Machine-learning estimates for real and hypothetical materials (not first-principles results).

With ML-r²SCAN+rVV10 with HSE06 band edges, we obtain for the rock salt-type BaO(001)–Ni(001) interface an n-type Schottky barrier height of 1.14 eV.
With ML-r²SCAN+rVV10 with HSE06 band edges, we obtain for the spinel-type MgAl2O4(001)–NiAl(110) interface an n-type Schottky barrier height of 3.29 eV.
Calculations on the fluorite-type CdF2(110)–Cd(0001) interface with ML-r²SCAN+rVV10 with HSE06 band edges yield an n-type Schottky barrier height of 0.47 eV.
Calculations on TiAl(101) on MgTiO3(10−14) (ilmenite structure) with ML-r²SCAN+rVV10 with HSE06 band edges yield an n-type Schottky barrier height of 0.79 eV.
With ML-r²SCAN+rVV10 with HSE06 band edges, we obtain for the wolframite-type MgWO4(010)–TiAl(101) interface an n-type Schottky barrier height of 0.44 eV.
Calculations on NiAl(110) on ZnF2(110) (rutile structure) with ML-r²SCAN+rVV10 with HSE06 band edges yield an n-type Schottky barrier height of 1.21 eV.
Calculations on Cu3Au(111) on Pb-ended PbTiO3(100) (tetragonal perovskite structure) with ML-r²SCAN+rVV10 with HSE06 band edges yield an n-type Schottky barrier height of 1.44 eV.
Calculations on the Si-terminated X1 oxyorthosilicate-type La2SiO5(010)–Ag(001) interface with ML-r²SCAN+rVV10 with HSE06 band edges yield an n-type Schottky barrier height of 2.30 eV.
Calculations on Al(111) on BaSO4(001) (baryte structure) with ML-r²SCAN+rVV10 with HSE06 band edges yield an n-type Schottky barrier height of 3.25 eV.
With ML-r²SCAN+rVV10 with HSE06 band edges, we obtain for the orthorhombic perovskite-type YAlO3(001)–CuAu(101) interface an n-type Schottky barrier height of 3.84 eV.
Calculations on Sb(0001) on BaSO4(001) (baryte structure) with ML-r²SCAN+rVV10 with HSE06 band edges yield an n-type Schottky barrier height of 4.58 eV.
Calculations on the Sn-terminated orthorhombic perovskite-type SrSnO3(010)–Mo(110) interface with ML-r²SCAN+rVV10 with HSE06 band edges yield an n-type Schottky barrier height of 0.22 eV.
Calculations on Sn(100) on LiF(110) (rock salt structure) with ML-r²SCAN+rVV10 with HSE06 band edges yield an n-type Schottky barrier height of 6.11 eV.
With ML-r²SCAN+rVV10 with HSE06 band edges, we obtain for the TiO2(001) (brookite type)–CuZn(110) interface an n-type Schottky barrier height of 0.49 eV.
With ML-r²SCAN+rVV10 with HSE06 band edges, we obtain for RuAl(110) on LiCl(110) (rock salt structure) an n-type Schottky barrier height of 3.60 eV.
Calculations on the orthorhombic perovskite-type LaGaO3(010)–Au(001) interface with ML-r²SCAN+rVV10 with HSE06 band edges yield an n-type Schottky barrier height of 3.41 eV.
Calculations on the γ-LiAlO2-type LiAlO2(100)–Pb(111) interface with ML-r²SCAN+rVV10 with HSE06 band edges yield an n-type Schottky barrier height of 2.32 eV.
With ML-r²SCAN+rVV10 with HSE06 band edges, we obtain for the TiO2-terminated cubic perovskite-type SrTiO3(001)–Zn(0001) interface an n-type Schottky barrier height of 0.25 eV.
Calculations on the spinel-type ZnGa2O4(001)–Ga(010) interface with ML-r²SCAN+rVV10 with HSE06 band edges yield an n-type Schottky barrier height of 0.70 eV.
With ML-r²SCAN+rVV10 with HSE06 band edges, we obtain for the Ga2O3(01−12) (corundum type)–CuAu(101) interface an n-type Schottky barrier height of 1.52 eV.
Calculations on the scheelite-type PbWO4(101)–Mo(110) interface with ML-r²SCAN+rVV10 with HSE06 band edges yield an n-type Schottky barrier height of 1.41 eV.
Calculations on RuAl(110) on KCl(110) (rock salt structure) with ML-r²SCAN+rVV10 with HSE06 band edges yield an n-type Schottky barrier height of 2.40 eV.
With ML-r²SCAN+rVV10 with HSE06 band edges, we obtain for the lithium niobate-type LiNbO3(11−20)–Pt3Sn(111) interface an n-type Schottky barrier height of 1.22 eV.
Calculations on the valentinite-type Sb2O3(100)–Os(0001) interface with ML-r²SCAN+rVV10 with HSE06 band edges yield an n-type Schottky barrier height of 1.35 eV.